Properties predicted by machine learning for materials that may not exist

formula & symmetry & functional & estimated minimum vertical band gap in the presence of SOC [eV] \\
\hline
CsMg4Sb3 & P4/mmm & ML-HSE06 hybrid DFT & 1.4 \\
Ba5Sn5Te3Se2O5 & P21/c & ML-HSE06 hybrid DFT & 1.3 \\